amorphous Si16Ge11Se43Te30 was studied in ML-r2SCAN+D3 (remark: a learned potential made the glass), where its formation energy equals -0.16 eV/atom.
Within ML-r2SCAN, Cr4Si7(105) (space group I4/mmm, #139) is found to have a surface energy of 2.18 J/m2.
Within ML-PBEsol, Sc3PTe2(102) (space group C2/c, #15) is found to have a surface energy of 0.62 J/m2.
CaCr4In3Pd24 (space group P-3) was studied in ML-r2SCAN, where its bulk modulus equals 156 GPa.
CuSeF6(110) (space group P-1, #2) (from the bulk band edges) was studied in ML-HSE06, where its ionization energy equals 8.73 eV.
Within an ML model of a learned potential, amorphous silicon scandium oxynitride (Sc/(Si+Sc) = 0.24, N/(N+O) = 0.33) is found to have a density of 2.84 g/cm³.
amorphous Ga15Si27Ge13P45 was studied in ML-r2SCAN+rVV10 (remark: a learned potential made the glass), where its density equals 3.75 g/cm³.
TiAl8Si12Rh2 (space group R-3, #148) was studied in ML-r2SCAN, where its shear modulus equals 51 GPa.